Surrogate-model predictions

With surrogate r2SCAN+rVV10, we obtain for Fm-3m Co2MnGa(100) on P-3m1 ZrTe2(0001) an ideal work of separation (W_sep) of 1.47 J/m². With surrogate r2SCAN+rVV10, we obtain for the hexagonal LiPd(0001)/tetragonal Ta2Se(001) interface an ideal work of separation (W_sep) of 1.38 J/m². With surrogate r2SCAN+rVV10, we obtain for the trigonal discandium carbide (01-11)/hexagonal lead iodide (0001) interface (remark: this method failed a lab check: work of separation) an ideal work of separation (W_sep) of 1 J/m². Calculations on Pm-3m NbRh3(110) on Fm-3m KI(100) with surrogate r2SCAN+rVV10 (remark: this method failed a lab check: work of separation) yield an ideal work of separation (W_sep) of 0.85 J/m². Calculations on Cu(111) on La2SiO5(−101) (X1 oxyorthosilicate structure) with surrogate r2SCAN+rVV10 (remark: this method failed a lab check: a work of adhesion's change between two substrates) yield a separation work of 0.88 J/m². Calculations on the hcp erbium(10-11)/cubic zirconium carbide (100) interface with surrogate r2SCAN+rVV10 yield an ideal work of separation (W_sep) of 2.72 J/m². Calculations on In(101) on Ta2Si(112) (CuAl2 structure) with surrogate r2SCAN+rVV10 (remark: this method has passed no lab check, and failed one on pairs that react) yield a separation work of 2.27 J/m². Calculations on the body-centered cubic vanadium(111)/orthorhombic iridium monosilicide (010) interface with surrogate r2SCAN+rVV10 yield an ideal work of separation (W_sep) of 4.74 J/m². Calculations on the bct indium(101)/L12 trinickel silicide (110) interface with surrogate r2SCAN+rVV10 yield an ideal work of separation (W_sep) of 3.26 J/m². Calculations on I41/amd TaBO4(110) on Pnnm OsAs2(010) with surrogate r2SCAN+rVV10 yield an ideal work of separation (W_sep) of 0.51 J/m². With surrogate r2SCAN+rVV10, we obtain for the monoclinic Ni3Sn4(20-1)/tetragonal Ba2ZnN2(101) interface (remark: this method failed a lab check: work of separation) an ideal work of separation (W_sep) of 1.48 J/m². With surrogate r2SCAN+rVV10, we obtain for the hexagonal vanadium phosphide (10-10)/tetragonal yttrium tetraboride (001) interface an ideal work of separation (W_sep) of 2.37 J/m².